Output of a DFT surrogate for real and hypothetical materials (not calculations)

CaSe2O6 [Pnn2, orthorhombic] by ML-r²SCAN -> K0 39 GPa
Sr6Cr5O20(AsO4) [P-1, triclinic] by ML-r²SCAN -> K0 58 GPa
Y4ZrRh5 [P4/mmm, tetragonal] by ML-r²SCAN -> K0 124 GPa
Ge(OH)Br [P-1, triclinic] by ML-r2SCAN+rVV10 -> K0 15 GPa
ordered In0.5Ga0.5Sb [Pmc2_1, orthorhombic] by ML-r²SCAN -> K0 47 GPa
ordered Ba0.5Sr0.5MgTaN3 [Pmmn, orthorhombic] by ML-r²SCAN -> K0 119 GPa
Ca3Zn6Cr3N8 [P4_2/mcm, tetragonal] by ML-r²SCAN -> K0 125 GPa
Y4Ru3Au [Pmna, orthorhombic] by ML-r²SCAN -> K0 110 GPa